Values estimated by a neural network for possibly hypothetical materials (not simulated directly).

ML-r2SCAN+rVV10 run on amorphous Si29Ge16P13Te42 (remark: a learned potential made the glass) finished: volumetric mass density = 4.37 g/cc
ML-r²SCAN run on 3C-Ag, dilute La solute finished: solution enthalpy referenced to the pure solute element = 0.04 eV